Output of a DFT surrogate for possibly hypothetical materials (not first-principles results):

With ML-r²SCAN+rVV10, we obtain for TaGe$_{2}$(0001) on TiO$_{2}$(110) (P4$_{2}$/mnm) (remark: this method failed a lab check) an interfacial work of separation of 1.24 J m-2.

Calculations on PtCoO$_{2}$(0001) on TlH(110) (Pm$\bar{3}$m) with ML-r²SCAN+rVV10 (remark: this method failed a lab check) yield an interfacial work of separation of 3.55 J m-2.

With ML-r²SCAN+rVV10, we obtain for MgSe(100) on Cu$_{2}$SnS$_{3}$(010) (remark: this method failed a lab check) an interfacial work of separation of 0.71 J m-2.

With ML-r²SCAN+rVV10, we obtain for F-43m InSb(110) on I4/m Zr5Te4(110) (remark: this method failed a lab check) an interfacial work of separation of 0.68 J m-2.

Calculations on KLaTe$_{2}$(10$\bar{1}$4) on Cr$_{3}$C$_{2}$(001) with ML-r²SCAN+rVV10 (remark: this method failed a lab check) yield an interfacial work of separation of 1.51 J m-2.

Calculations on In(001) on cubic C(100) with ML-r²SCAN+rVV10 (remark: this method failed a lab check) yield an interfacial work of separation of 2.71 J m-2.

With ML-r²SCAN+rVV10, we obtain for Ca$_{2}$Si(001) on BaTe(100) (remark: this method failed a lab check) an interfacial work of separation of 0.64 J m-2.

With ML-r²SCAN+rVV10, we obtain for Pnma NiSi(111) on P-4m2 AlInAs2(100) [zincblende (110)] (remark: this method failed a lab check) an interfacial work of separation of 1.79 J m-2.

Calculations on Ba$_{2}$Nb$_{5}$O$_{9}$(001) on PbSe(111) with ML-r²SCAN+rVV10 (remark: this method failed a lab check) yield an interfacial work of separation of 0.84 J m-2.

Calculations on YCuO$_{2}$(10$\bar{1}$0) on RbCl(100) with ML-r²SCAN+rVV10 (remark: this method failed a lab check) yield an interfacial work of separation of 0.41 J m-2.

With ML-r²SCAN+rVV10, we obtain for PdCoO$_{2}$(0001) on CaMg$_{2}$Bi$_{2}$(10$\bar{1}$1) (remark: this method failed a lab check) an interfacial work of separation of 2.82 J m-2.

Calculations on Pm-3n Nb3Pt(111) on Pn-3m Cu2O(111) with ML-r²SCAN+rVV10 (remark: this method failed a lab check) yield an interfacial work of separation of 3.74 J m-2.